Calculated results with some random noise added

{"formula": "α-Al2O3", "sg": "R-3c", "case": "N at an O site next to Si on the Al site", "xc": "approximate HSE06", "binding energy (attraction positive) for N_O(-1) + Si_Al(+1) → N_O–Si_Al(0) [eV]": 0.97}